Compound  Symmetry  Case  Theory  Work function [eV]
RuPd2Ga7 intermetallic  I4/mmm  (1 1 1) facet  ML-r2SCAN  4.34
sodium tantalum carbide (NaTa2C3)  P-3m1  (01-12) facet  ML-r2SCAN  3.85